Predictions of a model fitted to DFT for possibly hypothetical materials (not simulated directly).

With ML-DFT (r2SCAN), we obtain for Ta2WTe6 [No. 12] an unscreened plasma frequency of 1.69 eV.
With ML-HSE06 on a learned potential's paths, we obtain for Te migration by the vacancy mechanism in Sr2Zr7Te16 [R-3] (charge: -2, path: the easiest) an Em of 1.33 eV.
With an ML model of a learned potential, we obtain for amorphous silicon scandium oxynitride (Sc/(Si+Sc) = 0.25, N/(N+O) = 0.09) a ρ of 2.60 g/cm³.
Calculations on Mn4SbN3 [No. 187] with ML-DFT (r2SCAN) yield a bulk modulus B0 of 112 GPa.
With ML-DFT (r2SCAN), we obtain for Nb and Pd on each other's sites in NbPd3Si4 [P21/m] (charge: 0) an antisite pair formation energy (nearby sites) of 1.58 eV.
Calculations on the point defect V_{N}^{0} in Ni24Zn8N7 [No. 221] (N-rich growth conditions) with ML-DFT (r2SCAN) yield an E_form of 0.19 eV.
With ML-hybrid DFT (HSE06), we obtain for the (001) face of Cs3NiO3 [No. 61] (from the bulk band edges) an ionisation energy of 3.19 eV.
Calculations on the point defect V_{N} in Y4N2Po3 [No. 12] with ML-r2SCAN with HSE06 band edges (remark: further charges may be stable) yield a (+1/0) thermodynamic transition level above the valence band edge of 1.08 eV.
Calculations on BaMn2As2 [No. 139] (at a temperature of 300 K) with ML-DFT (r2SCAN) yield a lattice thermal conductivity without isotope scattering of 3.8 W/m·K.
With ML-DFT (r2SCAN), we obtain for YPd3 deposited on ZnO(0001) an interfacial energy of -0.94 J/m².
With ML-DFT (r2SCAN), we obtain for amorphous In0.37H0.36C0.27 (ρ = 2.379 g/cm³) (remark: a learned potential made the glass) a total dielectric constant (electronic + ionic) of 16.5.
Calculations on amorphous B77Pt23 oxide with ML-r2SCAN+rVV10 (remark: a learned potential made the glass) yield an energy of formation ΔEf of -2.19 eV atom⁻¹.
With ML-r2SCAN+rVV10, we obtain for amorphous In0.55W0.24Zn0.14Ga0.07O1.79 (remark: a learned potential made the glass) a ρ of 6.70 g/cm³.
With ML-r2SCAN+rVV10 with HSE06 band edges, we obtain for RbLuSe2(0001) with a Sm(0001) overlayer (remark: this method failed a lab check; 4f levels left out) a Schottky barrier height for electrons of 2.72 eV.
With ML-DFT (r2SCAN), we obtain for the (101) face of Cr7MnSi16 [No. 123] a surface energy of 2.18 J/m².
With an ML model of a dielectric-dependent hybrid with spin–orbit coupling, we obtain for β-AlGa0.75In0.25O3/β-AlGa0.5In0.5O3 grown on β-Al0.5In0.25Ga1.25O3(001) (remark: this method failed a lab check) a VBM of β-AlIn0.25Ga0.75O3 relative to β-AlIn0.5Ga0.5O3 of -0.15 eV.
Calculations on the (10-10) face of SnTc2Br6 [No. 143] with ML-DFT (r2SCAN) yield an ionisation energy of 5.91 eV.
With ML-DFT (r2SCAN), we obtain for a Ta3Mo gate electrode on a-SiO2 (remark: a learned potential made the glass; this method failed a lab check) an effective workfunction Φ_eff of 4.04 eV.
With ML-r2SCAN+rVV10, we obtain for Zn2GeSiP4 [No. 4] a predicted bandgap energy of 1.33 eV.
With ML-DFT (r2SCAN), we obtain for amorphous SiO2/HfO2 with a mixed-oxide dipole layer (50% Ca, 50% Ga) (remark: a learned potential made the glass; this method failed a lab check; the HfO2 is largely crystalline) a Vt shift of -0.456 V.
Calculations on MgHfTaIr2 [I-4m2] with ML-DFT (r2SCAN) yield an unscreened plasma frequency of 3.67 eV.
Calculations on the point defect V_{Cr}^{0} in YCr2 [No. 194] (Cr-rich growth conditions) with ML-DFT (r2SCAN) yield an E_form of 1.17 eV.
With ML-DFT (r2SCAN), we obtain for CoNi2Cu2 [No. 164] an unscreened plasma frequency of 6.47 eV.
Calculations on Mg14GeAu [No. 15] with ML-DFT (PBEsol) yield a predicted bandgap energy of 0.00 eV.